crystalline Hf3ZrC4 on amorphous Al2O3 with 2 O/nm² between them
functional: ML-DFT-r2SCAN
remark: a learned potential made the glass; this method failed a lab check
effective work function: 3.65 eV

largely disordered ScTa/Al2O3 interface, with 2 interfacial O atoms per nm²
functional: ML-DFT-r2SCAN
remark: a learned potential made the glass; this method failed a lab check
effective work function: 3.49 eV